ML estimates.

VCuAgO4 (C2/c), at 300 K / ML-r²SCAN / percentage contribution of tunneling to thermal conductivity: 25.2
InGeS3 (P-31m), T = 300 K / ML-r2SCAN+rVV10 / percentage contribution of tunneling to thermal conductivity: 2.9
AgAlGeTe4 (I-4), T = 300 K / ML-r2SCAN+rVV10 / percentage contribution of tunneling to thermal conductivity: 1.9
Ba2ZnWN4 (Fddd), at 300 K / ML-r²SCAN / percentage contribution of tunneling to thermal conductivity: 14.7
CuInSeS (Cc), at 300 K / ML-r²SCAN / percentage contribution of tunneling to thermal conductivity: 1.6
Ca2AgCl6 (I4/mmm), T = 300 K / ML-r²SCAN / percentage contribution of tunneling to thermal conductivity: 20.3
MgZnSn2As4 (I-4), T = 300 K / ML-r²SCAN / percentage contribution of tunneling to thermal conductivity: 0.8
Ag3TaSO3 (R3m), T = 300 K / ML-r²SCAN / percentage contribution of tunneling to thermal conductivity: 27.1
Sr2MgPAs (Cmc2_1), T = 300 K / ML-r2SCAN+rVV10 / percentage contribution of tunneling to thermal conductivity: 3.6
BaSc2(As2O7)2 (P-1), T = 300 K / ML-r²SCAN / percentage contribution of tunneling to thermal conductivity: 20.3
silicon ditelluride (SiTe2) (R3), T = 300 K / ML-r2SCAN+rVV10 / percentage contribution of tunneling to thermal conductivity: 8.0
SrCu2PtO6 (R3), T = 300 K / ML-r2SCAN+U / percentage contribution of tunneling to thermal conductivity: 6.7